Surrogate-model predictions

An Al-for-Ga substitution next to a Sr-for-Ga substitution in GaN was studied in estimated HSE06 (remark: shallow levels aren't counted), where its E(-/0) - E_VBM equals 0.69 eV.
Within estimated HSE06, a Be-for-Al substitution next to Li in an interstitial position in theta-Al₂O₃ is found to have a binding energy E_b (positive means attraction) for neutral pair from neutral constituents of 6.61 eV.
Within ML-HSE06, a Ba-for-Hf substitution next to Co in an interstitial position in ordered Hf₀.₅Zr₀.₅O₂ [Pc] (atomically ordered alloy) is found to have a binding energy E_b (positive means attraction) for Ba_Hf²⁻ + Coᵢ⁺ -> (Ba_Hf-Coᵢ)⁻ of 0.66 eV.
A B-for-Be substitution next to Fe in an interstitial position in wurtzite BeO [P6₃mc] was studied in ML-HSE06, where its binding energy E_b (positive means attraction) for B_Be⁺ + Feᵢ⁰ -> (B_Be-Feᵢ)⁺ equals 0.89 eV.
Within ML-estimated HSE06, a Fe-for-Hf substitution next to a Zr-for-Hf substitution in ferroelectric orthorhombic HfO₂ (remark: shallow levels aren't counted) is found to have an E(0/+) - E_VBM of 0.89 eV.
Within estimated HSE06, a Re-for-Si substitution next to a Si interstitial in N₂OSi₂ [Cmc2₁] (remark: shallow levels aren't counted) is found to have an E(0/+) - E_VBM of 3.53 eV.
A Be-for-Si substitution next to a Sn-for-Si substitution in 3C-CSi was studied in estimated HSE06, where its binding energy E_b (positive means attraction) for neutral pair from neutral constituents equals 0.17 eV.
Diffusion of interstitial K in hexagonal BN [P6₃/mmc] (+1 charge state) was studied in estimated r2SCAN, where its migration barrier equals 0.31 eV.
A Cl-for-O substitution next to a Sr-for-La substitution in hexagonal La₂O₃ [P3̄m1] was studied in ML-estimated HSE06, where its binding energy E_b (positive means attraction) for Cl_O⁰ + Sr_La⁻ -> (Cl_O-Sr_La)⁻ equals 0.34 eV.
Na on Sr's site next to Sn on Sr's site in tetragonal SrTiO3 [I4/mcm] was studied in ML-predicted HSE06, where its binding energy E_b (positive means attraction) for Na_Sr⁻ + Sn_Sr²⁺ -> (Na_Sr-Sn_Sr)⁺ equals 0.04 eV.
Within estimated HSE06, B on Mg's site next to interstitial vanadium (V, which isn't a vacancy) in MgO [Fm-3m] is found to have a binding energy E_b (positive means attraction) for B_Mg⁺ + vanadiumᵢ⁰ -> (B_Mg-vanadiumᵢ)⁺ of 2.62 eV.
Within surrogate HSE06, K on Si's site next to interstitial O in α-quartz SiO2 [P3221] (remark: shallow levels aren't counted) is found to have an E(3-/2-) - E_VBM of 4.85 eV.
Within estimated HSE06, a N-for-Se substitution next to C in an interstitial position in SeZn is found to have a binding energy E_b (positive means attraction) for N_Se⁻ + Cᵢ⁰ -> (N_Se-Cᵢ)⁻ of 1.13 eV.
A C-for-Se substitution next to a W monovacancy in 2H-Se₂W was studied in surrogate HSE06, where its binding energy E_b (positive means attraction) for neutral pair from neutral constituents equals 1.19 eV.
Within estimated HSE06, a F-for-O substitution next to Be in an interstitial position in rutile O₂Sn [P4₂/mnm] is found to have a binding energy E_b (positive means attraction) for neutral pair from neutral constituents of -0.32 eV.
Within ML-estimated HSE06, an O-for-Si substitution next to a P-for-Ge substitution in zinc blende Si₀.₅Ge₀.₅ (atomically ordered alloy) is found to have a binding energy E_b (positive means attraction) for O_Si⁻ + P_Ge⁺ -> (O_Si-P_Ge)⁰ of 1.29 eV.
Within estimated HSE06, a Mg-for-Y substitution next to a W-for-Y substitution in cubic O₃Y₂ (remark: shallow levels aren't counted) is found to have an E(-/0) - E_VBM of 4.71 eV.
A Cu-for-Ga substitution next to a Mg-for-Ga substitution in AsGa was studied in surrogate HSE06 (remark: shallow levels aren't counted), where its E_CBM - E(-/0) equals 1.26 eV.
A Ga-for-In substitution next to a Li-for-In substitution in bixbyite In₂O₃ was studied in estimated HSE06 (remark: shallow levels aren't counted), where its E(2-/-) - E_VBM equals 1.43 eV.
Within surrogate HSE06, an Al-for-Zr substitution next to a Ba-for-Zr substitution in monoclinic O₂Zr is found to have a binding energy E_b (positive means attraction) for Al_Zr⁻ + Ba_Zr²⁻ -> (Al_Zr-Ba_Zr)³⁻ of 0.57 eV.
Zr migration by the interstitial mechanism in LaAlO3 [R-3c] (rhombohedral, charge +2) was studied in ML-r2SCAN, where its migration barrier equals 1.84 eV.
Hf on Ge's site next to Sn on Ge's site in diamond-cubic Ge [Fd-3m] was studied in ML-HSE06, where its binding energy E_b (positive means attraction) for Fermi energy at mid-gap equals 0 eV.
Within ML-HSE06, Ta migration by the interstitial mechanism in WS2 [P63/mmc] (bulk 2H, charge 0) is found to have a migration barrier of 1.67 eV.
Within surrogate HSE06, K on C's site next to interstitial C in C [Fd-3m] (remark: shallow levels aren't counted) is found to have an E(0/+) - E_VBM of 1.91 eV.
S migration by the vacancy mechanism in Ti [P63/mmc] (hcp, on Ti's site, paired with a vacancy of Ti) was studied in surrogate r2SCAN, where its migration barrier equals 1.17 eV.
The Br–vacancy pair moving on the O sublattice in OZn (+3 charge state) was studied in estimated HSE06, where its migration barrier equals 1.79 eV.
A C-for-O substitution next to an O monovacancy in cubic O₃Sc₂ was studied in ML-estimated HSE06 (remark: shallow levels aren't counted), where its E_CBM - E(4+/6+) equals 3.45 eV.
As on Ge's site next to interstitial Mn in rutile GeO2 [P42/mnm] was studied in ML-HSE06, where its binding energy E_b (positive means attraction) for neutral pair from neutral constituents equals 1.08 eV.
A S-for-N substitution next to Fe in an interstitial position in AlN was studied in ML-HSE06 (remark: shallow levels aren't counted), where its E(0/+) - E_VBM equals 5.11 eV.
The As–vacancy pair moving on the Si sublattice in fluorite-type CoSi₂ [Fm3̄m] was studied in ML-estimated r2SCAN, where its migration barrier equals 1.79 eV.
Within ML-HSE06, a P-for-Si substitution next to Fe in an interstitial position in β-N₄Si₃ is found to have a binding energy E_b (positive means attraction) for Fermi energy at the conduction band edge of 0.99 eV.
A Cl-for-Te substitution next to a Si-for-Te substitution in TeZn was studied in estimated HSE06, where its binding energy E_b (positive means attraction) for Cl_Te⁺ + Si_Te⁰ -> (Cl_Te-Si_Te)⁺ equals 0.28 eV.